Estimates, from a fitted model

compound | ML-estimated Debye temperature [K]
Ce2Re3Ge5 = 270
BaSnP = 220
Be13Eu0.95Y0.05 = 830
In3AsSe3 = 190
Ni0.9Pd0.1P2 = 520
AgHoTe2 = 180
tetragonal BaZnAsCl (#129) = 260
Ga0.1Al0.9Sb = 290
Ge0.2Sn0.8S = 220
samarium tritelluride = 180
Pd0.24Rh0.76 = 440
Sb3Ru3O11 = 520
LaNi0.84Bi1.938Sb0.102 = 190
tetragonal Mo5N0.93B2.07 (#140) = 520
BW3 = 430
Cu0.97Au0.03I = 160
Pr2EuO4 = 350
hexagonal BaAsPt (#194) = 210
YBi2 = 170
Nb3P = 380
NbSn3 = 230
GaN0.98O0.02 = 630
Ho4Mn4Ge7 = 310
As5Nd4Rh2 = 270
Y3HfGa8FeNi9 = 350
Mg2AlV = 460
CuTc3Cl14 = 170
Ba5Zr4Bi5 = 160
BaInCuSe3 = 200
YV6Sb6 = 320
TmPd2Si = 270
Ca0.8MnBi0.2O3 = 560